formula; symmetry; case; theory; remark; (+/0) defect level above the top of the valence band [eV]
BaLaGaO₄; P2₁2₁2₁; La-site vacancy; ML-r2SCAN with HSE06 band edges; further charges may be stable; 1.00
C₁₆H₁₂N₂O₄PbS; Pm; O-site vacancy; ML-DD-RSH-CAM; further charges may be stable; 1.00
HfS₃; Cmcm; Cl dopant on a S site; ML-HSE06 hybrid DFT; further charges may be stable; 1.67
LaAlO₃; R-3c; Si dopant on an Al site; ML-HSE06 hybrid DFT; further charges may be stable; 5.30
NaErS2; R-3m; Fe on Er's site; ML-r2SCAN with HSE06 band edges; "further charges may be stable; 4f levels left out"; 0.39
LaSiO3; P21/c; La on Si's site; ML-HSE06 hybrid DFT; further charges may be stable; 1.48
CuSnO3; R-3; Cl on O's site; ML-r2SCAN with HSE06 band edges; further charges may be stable; 2.45
MgCdO2; Cm; Si on O's site; ML-HSE06 hybrid DFT; further charges may be stable; 2.10
Ba2Si; Pnma; Ho on Ba's site; ML-r2SCAN with HSE06 band edges; "further charges may be stable; 4f levels left out"; 0.33
Nd₆SO₁₂; R-3; Nd-site vacancy; ML-r2SCAN with HSE06 band edges; "further charges may be stable; 4f levels left out"; 1.25
La₂GaN₃; C2/c; Si dopant on a Ga site; ML-HSE06 hybrid DFT; further charges may be stable; 2.65
ordered Ge₀.₄₃₇₅Si₀.₅₆₂₅; Pm; vanadium dopant on a Ge site; ML-HSE06 hybrid DFT; further charges may be stable; 0.01
KPO₃; P2₁/c; interstitial Mn atom; ML-HSE06 hybrid DFT; further charges may be stable; 4.44
Sr2Y(CO3)2F3; Pbcn; O vacancy; ML-DD-RSH-CAM; further charges may be stable; 5.10
Ba3HfF10; Cmcm; Sm on Ba's site; ML-r2SCAN with HSE06 band edges; "further charges may be stable; 4f levels left out"; 8.09
ordered Sn₀.₇₅Ge₀.₂₅O₂; I-42m; Ge self-interstitial; ML-HSE06 hybrid DFT; further charges may be stable; 3.05
Li₂TeI₆; Fm-3c; I-site vacancy; ML-DD-RSH-CAM; further charges may be stable; 1.48
Cu8GeSe6; Pna21; Se on Ge's site; ML-r2SCAN with HSE06 band edges; further charges may be stable; 0.33
Ca5OS4; I-4m2; interstitial H; ML-r2SCAN with HSE06 band edges; further charges may be stable; 2.54
GdBe3As3; R-3; Nb on Gd's site; ML-HSE06 hybrid DFT; further charges may be stable; 0.21
MgBeSn₂P₄; I-4; Be-site vacancy; ML-r2SCAN with HSE06 band edges; further charges may be stable; 0.69
MgCd₂ZnSe₄; I-4; Ni dopant on a Mg site; ML-DD-RSH-CAM; further charges may be stable; 0.77
K₃AuPb₄; Pmmn; Pb self-interstitial; ML-DD-RSH-CAM; further charges may be stable; 0.47
YN; P6₃mc; N antisite on the Y site; ML-HSE06 hybrid DFT; further charges may be stable; 1.26
ZnAlON; Pmc2₁; C dopant on a Zn site; ML-HSE06 hybrid DFT; further charges may be stable; 2.28
Al₂HfO₅; Pbam; O-site vacancy; ML-PBE0; further charges may be stable; 4.60
TiNb3O6; R-3; F on O's site; ML-DD-RSH-CAM; further charges may be stable; 1.09
ordered Mg₀.₂Cd₀.₈Se; I-4; Se self-interstitial; ML-r2SCAN+rVV10 with HSE06 band edges; further charges may be stable; 0.41
ZnS; F-43m; Al on Zn's site; ML-HSE06 hybrid DFT; further charges may be stable; 3.39
SeI₂O₆; C2/c; interstitial H atom; ML-r2SCAN+rVV10 with HSE06 band edges; further charges may be stable; 1.94
NaMnS2; P1; interstitial H; ML-HSE06 hybrid DFT; further charges may be stable; 1.06
Al2TeS2; I41md; S on Te's site; ML-r2SCAN+rVV10 with HSE06 band edges; further charges may be stable; 0.14